Crystal; Space group; System; Functional; Remark; Result
R-3m Bi2Se3(0001) on P4bm Ba2TiSi2O8(100); -; -; ML-r2SCAN+rVV10 with HSE06 band edges; -; valence band offset (film relative to the substrate) 2.63 eV
R-3 MgTiO3 (01-12)/F-43m GaAs (111)B; -; -; ML-r2SCAN+rVV10 with HSE06 band edges; -; valence band offset (film relative to the substrate) -3.55 eV
C2/m NbAs2 (001)/Pm-3m Ca3SnO (110); -; -; ML-r2SCAN+rVV10 with HSE06 band edges; this method failed a lab check; electron Schottky barrier 0.67 eV
ZrZnNiSO7; P21; (011) surface; ML-r2SCAN; -; ionisation energy 6.67 eV
P4_2/mnm MgH2 (100)/C2/m Ga2O3 (100); -; -; ML-r2SCAN+rVV10 with HSE06 band edges; -; valence band offset (film relative to the substrate) 1.10 eV
Fm-3m BaF2(110) on R-3m CuAlO2(01-12); -; -; ML-r2SCAN+rVV10; this method failed a lab check; W_sep 0.63 J/m²
amorphous 79.5SiO2·17Al2O3·3.5SrO; -; -; ML-r2SCAN; a learned potential made the glass; predicted bandgap with tail states 4.71 eV
YCuZn4; Pmma; (001) surface; ML-r2SCAN; -; meta-GGA (r2SCAN) adsorption energy for *H -0.71 eV
amorphous Ge63Au37 oxide; -; -; ML-r2SCAN+rVV10; a learned potential made the glass; formation energy E_f -1.45 eV per atom
Li2GeNbO6(121) surface; P2/c; -; ML-r2SCAN; -; γ_surf 0.66 J/m²
amorphous 51.6B2O3·36.1SiO2·12.3La2O3; -; -; ML-r2SCAN; a learned potential made the glass; low-frequency dielectric constant 6.56
P4/nmm Ba2OTe (001)/Pm-3m KHgF3 (110); -; -; ML-r2SCAN+rVV10 with HSE06 band edges; -; valence band offset (film relative to the substrate) 1.67 eV
Te2SO7; Pmn21; -; ML-r2SCAN and r2SCAN+rVV10; -; total (electronic + ionic) dielectric constant 15.4
K2H(11-20) surface; P-3m1; -; ML-r2SCAN; -; γ_surf 0.12 J/m²
BiLaSe; I4/mmm; -; ML-r2SCAN+rVV10; -; modulus of rigidity (G) 37.2 GPa
film of Ta3La on a-ZrO2; -; -; ML-r2SCAN; a learned potential made the glass; ideal work of separation with unrelaxed surfaces 2.95 J/m²
Zr5Sc2O13; R3; Zr-on-O antisite defect; ML-r2SCAN with HSE06 band edges; further charges may be stable; trap level Et − Ev (1+/0) 4.20 eV
zinc aluminate; P-1; -; ML-r2SCAN+U; -; αV/3 at 300 K 5.4 ×10⁻⁶ K⁻¹
Pm-3m ScF3(110) on Cmc21 Si2N2O(100), fit 2; -; -; ML-r2SCAN+rVV10; this method failed a lab check; W_sep 2.84 J/m²
Co2Sb8In; P3m1; -; ML-r2SCAN; -; E_f 0.01 eV per atom
ReW2BaN6(113) surface; Amm2; -; ML-r2SCAN; -; work function 4.19 eV
Au in Ta at 600 K; -; -; ML-r2SCAN; -; segregation free energy at grain boundaries (ΔF_seg) -0.55 eV
ZnNiZrHf; P4mm; -; ML-r2SCAN; -; plasma frequency ωp 3.44 eV
monolayer Bi2Se3 on Zn(10-10); -; -; ML-r2SCAN+rVV10; -; work of separation without relaxation 0.42 J/m²
Pnna GeAsSe (001)/Pnma Mg2SiO4 (010); -; -; ML-r2SCAN+rVV10 with HSE06 band edges; -; valence band offset (film relative to the substrate) 1.40 eV
amorphous 46.2Al2O3·42.4SiO2·5.3Sc2O3·6.1MgO; -; -; ML-HSE06; a learned potential made the glass; predicted bandgap with tail states 5.52 eV
ZnAlScZrCa; P4; -; ML-r2SCAN; -; E_f -0.26 eV per atom
Ti2CaN; P-62m; -; ML-r2SCAN, quasi-harmonic to first order; -; αV/3 at 300 K (r2SCAN) 8.7 ×10⁻⁶ K⁻¹
titanium; P6_3/mmc; single silver impurity atom; ML-r2SCAN; -; heat of solution ΔH_sol from the pure element 0.43 eV
a-Pr0.8Sn0.2O1.6/GaN stack; -; -; ML-r2SCAN with hybrid band edges; "a learned potential made the glass; this method failed a lab check; 4f levels left out"; ΔEc (barrier for electrons) 0.79 eV
GaAs/Zn0.1875Mg0.8125Se on GaAs(001); -; -; ML-HSE06 with spin–orbit coupling; this method failed a lab check; conduction band offset (second layer relative to the first layer) 0.31 eV
junction between K0.5Na0.5Nb0.75Sb0.25O3 and BaHf0.75Sn0.25O3 on a (001) SrTiO3 substrate; -; -; an ML model of a dielectric-dependent hybrid with spin–orbit coupling; this method failed a lab check; valence band offset (first layer relative to the second layer) 0.00 eV